BiSeSbO6 (space group P-31c, no. 163), (10-12) surface | ML-r2SCAN | surface energy: 0.53 J/m²
CsAs5S8 (space group Cm, no. 8) | ML-HSE06 | electronic permittivity: 6.92
amorphous Fe46Al44Nb10 oxide | ML-r²SCAN with HSE06's shift (remark: a learned potential made the glass; this method failed a lab check) | predicted Tauc gap: 4.10 eV
amorphous Si53B18Hf17Ca12 oxynitride with 45% N | ML-r²SCAN with HSE06's shift (remark: a learned potential made the glass; this method failed a lab check) | predicted Tauc gap: 4.32 eV
Al2Ti3Ta4N9 (space group Immm, no. 71) | ML-r2SCAN | shear modulus: 183 GPa
Hf17Y2 (space group R-3m, no. 166) | ML-r2SCAN | formation energy: 0.06 eV per atom
CrPF6 (space group C2, no. 5) | ML-r²SCAN+U+rVV10 | formation energy: -2.77 eV per atom
GaMnKF6 (space group P312, no. 149) | ML-r²SCAN+U | predicted band gap: 3.96 eV
glassy Lu35Ge21Te44 (at.%) | ML-r²SCAN+rVV10 (remark: a learned potential made the glass) | density: 7.65 g/cm³
glassy SiO2–Al2O3–Sc2O3 (59.2 mol% SiO2, 26.1 mol% Al2O3, 14.8 mol% Sc2O3) | an ML model of a learned potential | density: 2.72 g/cm³
Ag2AsPS4 (space group P1, no. 1) | ML-r²SCAN+rVV10 (remark: without LO-TO splitting) | highest zone-center phonon: 487 cm⁻¹
TaVO5(100) (Pnma)/LiF(100) (Fm-3m) | ML-r²SCAN+rVV10 (remark: this method failed a lab check) | work of separation: 0.24 J/m²